Surrogate-model predictions for possibly hypothetical materials (not first-principles results).

We ran ML-DFT-r2SCAN on amorphous Si56La32Hf12 oxide (remark: a learned potential made the glass) and found that its formation energy is -3.25 eV/atom.
We ran ML-DFT-r2SCAN on the Ir2TaMgGeSb(110) surface in P-1 and found that its surface energy is 1.45 J/m2.
We ran ML-r2SCAN+rVV10 on the (100) surface of AgSnSb in F-43m and found that its work function is 4.36 eV.
We ran ML-DFT-r2SCAN on AgTaF6 (silver hexafluorotantalate) in R-3 (remark: without LO-TO splitting) and found that its highest zone-center phonon is 691 cm-1.
We ran ML-r2SCAN+U and HSE06 on SnTi2O6 in P21/c and found that its static dielectric constant is 41.6.
We ran ML-r2SCAN+rVV10 with HSE06 band edges on R-3m AgScO2(01-12) on I-42d CuGaSe2(110) and found that its valence offset (film less substrate) is -1.60 eV.
We ran ML-DFT-HSE06 on K6Mo2AsClO11 in P-1 and found that its electronic permittivity is 2.55.
We ran ML-DFT-r2SCAN on Al5Au3Sr2 in Cmc21 and found that its shear modulus is 35.9 GPa.
We ran an ML model of the study of adsorption in HSE06 (starting from r2SCAN's structures) on the Al2Ir4Ca(10-2) surface in P2/m and found that its adsorption energy of COOH by HSE06 is -2.13 eV.
We ran ML-DFT-r2SCAN on V2HfCaO8 in C2/m and found that its static dielectric constant is 13.7.
When VSb2/SiGe (110) is calculated with ML-DFT-r2SCAN, the interface energy is 0.90 J/m².
We ran ML-DFT-r2SCAN on Ti7Si3 in P63mc and found that its estimated band gap is 0.00 eV.
We ran ML-DFT-r2SCAN on Tc12SnGe3Rh16 in I4/mmm and found that its shear modulus is 139 GPa.
We ran ML-HSE06+SOC on Al0.375Ga0.625P/In0.125Al0.125Ga0.75P on AlP(001) (remark: this method failed a lab check) and found that its electron barrier from the first layer into the second is 0.14 eV.
We ran ML-DFT-HSE06 on CsGe2SnAsP2 in C2/m and found that its estimated band gap is 1.49 eV.
We ran ML-DFT-r2SCAN on the LaTeO6S(10-11) surface in P-31m and found that its ionization potential is 6.04 eV.
We ran ML-RPBE on the (111) surface of Sb3Ru3O11 in Pn-3 and found that its adsorption energy of H by RPBE is -0.94 eV.
We ran ML-DFT-r2SCAN on the Pd6Sn11FeNb(010) surface in Ibam and found that its work function is 4.39 eV.
When glassy GeTeS (atomic ratio Ge:Te:S = 42:31:27) is calculated with ML-r2SCAN+rVV10 (remark: a learned potential made the glass), the Young's modulus is 25.6 GPa.
We ran ML-DFT-r2SCAN on BaIr2Ge9 in P6/mmm and found that its plasma frequency is 2.92 eV.
We ran ML-DFT-r2SCAN on Mg2BBi in C2/m and found that its plasma frequency is 5.52 eV.
We ran ML-DFT-r2SCAN on Ru3LaSe2 in P6/mmm and found that its bulk modulus is 151 GPa.
When WSi2N4 monolayer in contact with CuZn (110) is calculated with ML-r2SCAN+rVV10 with HSE06 band edges (remark: this method failed a lab check), the electron barrier is 1.49 eV.
We ran ML-DFT-r2SCAN on NiSb2/c-BN (110) and found that its interface energy is 3.75 J/m².
We ran ML-DFT-r2SCAN on PdSn4/Si (111) and found that its interface energy is 0.57 J/m².
We ran ML-DFT-r2SCAN on the (311) surface of NaClO2 in Cmcm and found that its ionization potential is 5.59 eV.
When AgSrF6 in P-1 is calculated with ML-r2SCAN and HSE06, the electronic permittivity is 3.51.
When Sn2PaCs3O6 in P-3m1 is calculated with ML-DFT-r2SCAN, the hole mass is 1.24 m_e.
We ran ML-r2SCAN+rVV10 with HSE06 band edges on Pm-3m KNiF3(100) on Fd-3m Ge(111) and found that its valence offset (film less substrate) is -3.33 eV.
We ran ML-r2SCAN+U on Cu3O4 in Cmmm and found that its estimated band gap is 0.00 eV.
We ran ML-DFT-r2SCAN on VNi3/InGaP2 (001) and found that its interface energy is 0.30 J/m².
We ran ML-r2SCAN with HSE06 band edges on TiIr3/Si (001), with As segregated at the interface (remark: this method failed a lab check) and found that its electron barrier is 0.48 eV.